These calculated values have been blurred a little, so none is exact

approximate HSE06 gives Hf-site Y next to O-site S in monoclinic HfO2 (No. 14) (remark: S_O–Y_Hf(+7) may not be converged; S_O(+8) may not be converged; a level of S_O–Y_Hf may be missing) a binding energy (positive means attraction) for S_{O}[8+] + Y_{Hf}[1-] -> (S_{O}-Y_{Hf})[7+] of 2.05 eV.